Machine-learning estimates, not calculations

baddeleyite-type hafnium dioxide, nearest-neighbor Fe_Hf–Va_O pair; ML-hybrid DFT (HSE06) (remark: shallow levels aren't counted); charge-state transition level (+2/+3) referenced to the VBM: 0.12 eV
HfZrO4 (Pc), Na on Hf's site next to Ta on Hf's site, an ordered alloy; ML-predicted hybrid DFT (HSE06) (remark: shallow levels aren't counted); charge-state transition level (−4/−3) referenced to the VBM: 5.48 eV
hexagonal boron nitride, nearest-neighbor Li_B–Va_N pair; surrogate hybrid DFT (HSE06) (remark: shallow levels aren't counted); charge-state transition level (0/+1) referenced to the VBM: 0.97 eV
alpha-Al2O3 (R-3c), Nb on Al's site next to a vacancy of Al; ML-estimated hybrid DFT (HSE06) (remark: shallow levels aren't counted); charge-state transition level (−1/0) referenced to the VBM: 1.21 eV
quartz (silicon dioxide) (P3_221, #154), nearest-neighbor C_O–K_Si pair; surrogate hybrid DFT (HSE06) (remark: shallow levels aren't counted); charge-state transition level (−3/−2) referenced to the VBM: 6.09 eV
wurtzite gallium(III) nitride (P6_3mc, #186), nearest-neighbor As_N–F_i pair; ML-predicted hybrid DFT (HSE06) (remark: shallow levels aren't counted); charge-state transition level (−1/+1) referenced to the VBM: 1.25 eV
hexagonal lanthanum(III) oxide, nearest-neighbor C_O–C_O pair; surrogate hybrid DFT (HSE06) (remark: shallow levels aren't counted); charge-state transition level (−2/−1) referenced to the VBM: 4.11 eV
bixbyite scandium(III) oxide, nearest-neighbor Al_Sc–Ni_Sc pair; surrogate hybrid DFT (HSE06) (remark: shallow levels aren't counted); charge-state transition level (−2/−1) referenced to the VBM: 4.9 eV
rutile stannic oxide, nearest-neighbor As_Sn–Va_O pair; surrogate hybrid DFT (HSE06) (remark: shallow levels aren't counted); charge-state transition level (+1/+3) referenced to the VBM: 1.63 eV
alpha-germanium, nearest-neighbor Co_Ge–F_i pair; ML-hybrid DFT (HSE06) (remark: shallow levels aren't counted); charge-state transition level (−1/+1) referenced to the VBM: 0.14 eV
fluorite calcium fluoride, nearest-neighbor C_F–Na_Ca pair; surrogate hybrid DFT (HSE06) (remark: shallow levels aren't counted); charge-state transition level (0/+1) referenced to the VBM: 4.82 eV
β-silicon nitride, nearest-neighbor As_Si–Be_Si pair; estimated hybrid DFT (HSE06) (remark: shallow levels aren't counted); charge-state transition level (−3/−1) referenced to the VBM: 4.59 eV
C-type yttrium(III) oxide, nearest-neighbor P_O–S_O pair; ML-estimated hybrid DFT (HSE06) (remark: shallow levels aren't counted); charge-state transition level (+1/+3) referenced to the VBM: 2.39 eV
zinc-blende CdTe (F-43m), Be on Cd's site next to F on Te's site; estimated hybrid DFT (HSE06) (remark: shallow levels aren't counted); charge-state transition level (−1/+1) referenced to the VBM: 1.46 eV
2H-tungsten diselenide, nearest-neighbor La_W–Ni_W pair; ML-estimated hybrid DFT (HSE06) (remark: shallow levels aren't counted); charge-state transition level (−3/−2) referenced to the VBM: 1.34 eV
2H-WS2 (P63/mmc), Na on W's site next to interstitial N; ML-predicted hybrid DFT (HSE06) (remark: shallow levels aren't counted); charge-state transition level (−1/0) referenced to the VBM: 0.49 eV